Surrogate-model predictions

With ML-r2SCAN+rVV10, we obtain for the Immm V3B4(110)/F-43m CdTe(100) interface (remark: this method failed a lab check: work of separation) a work per unit area to separate the interface into two free surfaces of 1.31 J/m2.

With ML-r2SCAN+rVV10, we obtain for Fm-3m Rh(111) on Fm-3m MgS(100) (remark: this method failed a lab check: work of separation) a work per unit area to separate the interface into two free surfaces of 1.55 J/m2.

With ML-r2SCAN+rVV10, we obtain for Pnma Ca3SiO(110) on Pnma SrZnO2(001) a work per unit area to separate the interface into two free surfaces of 1.46 J/m2.

Calculations on the C2/c GdNbO4(010)/I-42d MgGeAs2(100) interface with ML-r2SCAN+rVV10 yield a work per unit area to separate the interface into two free surfaces of 0.64 J/m2.

Calculations on the Ibam Ti6Ge5(010)/Fm-3m Rb2S(110) interface with ML-r2SCAN+rVV10 (remark: this method failed a lab check: work of separation) yield a work per unit area to separate the interface into two free surfaces of 1.01 J/m2.

With ML-r2SCAN+rVV10, we obtain for the Cmcm HfGe2(021)/Cmcm Pd3S(001) interface a work per unit area to separate the interface into two free surfaces of 2.74 J/m2.

With ML-r2SCAN+rVV10, we obtain for the Pm-3m TlCl(110)/P-43m Cu3NbS4(110) interface a work per unit area to separate the interface into two free surfaces of 0.67 J/m2.

Calculations on P-3m1 TiSe2(0001) on Pm-3m LaPb3(111) with ML-r2SCAN+rVV10 yield a work per unit area to separate the interface into two free surfaces of 0.8 J/m2.